Machine-learning estimates for real and hypothetical materials (not calculations).

[ML-HSE06 hybrid DFT] Sn4GaInK2 in I-42d: predicted band gap E_g = 0.65 eV
[ML-DD-RSH-CAM with spin-orbit coupling] CdSc4MgSe8 in Cmcm: predicted band gap E_g = 1.93 eV
[ML-HSE06 hybrid DFT] Gd6C2OSe3 in C2/m: predicted band gap E_g = 0.00 eV
[ML-HSE06 hybrid DFT] U5Na7Si4O24 in P-1: predicted band gap E_g = 3.21 eV
[ML-HSE06 hybrid DFT] ZnCa2H2O2 in I4/mmm: predicted band gap E_g = 3.01 eV
[ML-HSE06 hybrid DFT] AuYS2 in Pnma: predicted band gap E_g = 2.83 eV
[ML-HSE06 hybrid DFT] MgSnPF in I41md: predicted band gap E_g = 0.28 eV
[ML-HSE06 hybrid DFT] Nb5Cr3Se20 in Pm: predicted band gap E_g = 0.00 eV
[ML-HSE06 hybrid DFT] ThTlNaF6 in P-31c: predicted band gap E_g = 6.22 eV
[ML-HSE06 hybrid DFT] PaTeS2I3Br2 in P-1: predicted band gap E_g = 2.37 eV
[ML-DD-RSH-CAM with spin-orbit coupling] AuNaBa4O6 in Cmcm: predicted band gap E_g = 4.65 eV
[ML-HSE06 hybrid DFT] RuS2 (ruthenium disulfide) in Pnnm: predicted band gap E_g = 1.76 eV
[ML-DD-RSH-CAM with spin-orbit coupling] Tl2S3 (thallium(III) sulfide) in Cmc2_1: predicted band gap E_g = 1.36 eV
[ML-GW (G0W0@HSE06)] Cu3PaO4 in I-42m: predicted band gap E_g = 1.46 eV
[ML-HSE06 hybrid DFT] Ga3MgMnSb3Te2 in R3m: predicted band gap E_g = 1.12 eV
[ML-HSE06 hybrid DFT] Na2GaH5 in C2/c: predicted band gap E_g = 4.87 eV
[ML-GW (G0W0@r2SCAN)] AlMgBO4 in P2_1/m: predicted band gap E_g = 9.19 eV
[ML-DD-r2SCANH] C10H12BrNO3 in P2_1: predicted band gap E_g = 6.56 eV
[ML-HSE06 hybrid DFT] VNbCd2O7 in Imma: predicted band gap E_g = 2.83 eV
[ML-HSE06 hybrid DFT] Zn5Mg15Eu4As16 in P-6: predicted band gap E_g = 0.94 eV
[ML-evGW0] Al2Mg2O2S3 in P-3m1: predicted band gap E_g = 5.08 eV
[ML-HSE06 hybrid DFT] TiAgRbSeS2 in P-1: predicted band gap E_g = 1.50 eV
[ML-HSE06 hybrid DFT] LuLa3O6 in R3: predicted band gap E_g = 5.38 eV
[ML-HSE06 hybrid DFT] Ge2S3I2 in P-3: predicted band gap E_g = 2.71 eV
[ML-HSE06 hybrid DFT] Al2GaAg3C6O18 in Imm2: predicted band gap E_g = 4.21 eV
[ML-GW (G0W0@r2SCAN)] TlCsO2 in P6_3/mmc: predicted band gap E_g = 2.18 eV
[ML-HSE06 hybrid DFT] Sr9CuAsPt6Rh4O33 in C2: predicted band gap E_g = 0.85 eV
[ML-HSE06 hybrid DFT] Rb2CeBiSe4 in P2/m: predicted band gap E_g = 2.26 eV
[ML-HSE06 hybrid DFT] TaYSeF14 in Pmc2_1: predicted band gap E_g = 6.39 eV
[ML-HSE06 hybrid DFT] V6CuO15 in P1: predicted band gap E_g = 0.97 eV
[ML-HSE06 hybrid DFT] C10O16BrCuN4S2 in C2/c: predicted band gap E_g = 2.24 eV
[ML-HSE06 hybrid DFT] TaY36Te5O72 in P-1: predicted band gap E_g = 2.00 eV